Predictions of a model fitted to DFT:

| Compound | Space group | Functional | Poisson's ratio |
|---|---|---|---|
| Li5GaAl4 | Ima2 | ML-r2SCAN | 0.172 |